compound; functional; remark; barrier height ΦBn [eV]
InBi contact to ZnTe(001); ML-r2SCAN with HSE06 band edges; this method failed a lab check; 1.28
LaPd₅ contact to CdS(0001); ML-r2SCAN with HSE06 band edges; this method failed a lab check; -0.21
NbNi3 on CdZnTe2(001); ML-r2SCAN with HSE06 band edges; this method failed a lab check; 0.86
PdGe contact to 6H-SiC(0001̄); ML-r2SCAN with HSE06 band edges; this method failed a lab check; 1.16
Zr₂Pd contact to 4H-SiC(0001̄); ML-r2SCAN with HSE06 band edges; this method failed a lab check; 1.21
Zr₃Ga₂ contact to ZnO(0001); ML-r2SCAN with HSE06 band edges; this method failed a lab check; -0.65
Co2P on GaN(0001); ML-r2SCAN with HSE06 band edges; this method failed a lab check; 0.91
Ti₃Sb contact to CdZnTe₂(001); ML-r2SCAN with HSE06 band edges; this method failed a lab check; 0.69
CaBi₂ contact to Si(110); ML-r2SCAN with HSE06 band edges; this method failed a lab check; 0.67
YGe contact to AlN(0001̄); ML-r2SCAN with HSE06 band edges; this method failed a lab check; 2.57
ScB₁₂ contact to InGaAs₂(110); ML-r2SCAN with HSE06 band edges; this method failed a lab check; -0.27
PdBi₂ contact to InAlAs₂(110); ML-r2SCAN with HSE06 band edges; this method failed a lab check; 0.66